Source of all values: a machine-learned model estimating the named method's output, not calculations or measurements. Some random noise has been added.

For a complex of Co occupying one Si site and substitutional Be at nearest-neighbour separation in Si (remark: all defects neutral), ML-estimated HSE06 gives the pair binding energy as 0.7 eV.
Entry for BN (P63/mmc) with the Zr_i defect sitting right next to substitutional P on the B site: ML-estimated HSE06 binding energy (separated minus paired, all defects neutral) = 2.3 eV.
For a defect pair in GaN with substitutional Cl on the N site next to As at a site normally held by N, the defect binding energy (pair and separate parts all uncharged, positive means bound) at the ML-estimated HSE06 level of theory is about 0.84 eV.
For the Nb3Ge (A15)/Si(001) interface with one Ta atom in an interstitial position (remark: an idealized interface), we find the ML-estimated r2SCAN best-site segregation energy (interface minus semiconductor interior) to be -2.27 eV.
System: C substituting for Si at the plane of contact between Zr2Si (relaxed from COD 2310931) and SiGe(110) (remark: an idealized interface); functional: ML-estimated r2SCAN; segregation energy (minimum dopant energy over interface sites minus its energy within the semiconductor): -2.46 eV.
The ML-estimated HSE06 data give the total binding energy (fully separated minus clustered, neutral charge states throughout) for the vacancy-centred MgAl3V cluster in Si (Fd-3m) as 5.19 eV.
The ML-estimated r2SCAN number for the segregation energy per atom (most stable interface position minus a position inside the semiconductor) of substitutional Mg on the Si site where LaIr2 meets SiGe(001) (remark: an idealized interface) is about -2.8 eV.
Note on the Sc interstitial at the interface between TiAl3 and Si(111) (remark: an idealized interface): interfacial dopant segregation energy with ML-estimated r2SCAN is about -2.2 eV.
Using ML-estimated r2SCAN, we find that the segregation energy (negative when the best interface site is more stable than a site inside the semiconductor) for the Ag interstitial at the boundary between Ge(001) and a film of YPb3 (relaxed from COD 1522335) (remark: an idealized interface) is -2.3 eV.
Based on ML-estimated HSE06, the interstitial trapping energy for an interstitial Mo atom attached to a cluster of three In substituted next to a vacancy in germanium (remark: all defects neutral) is estimated at 2.1 eV.
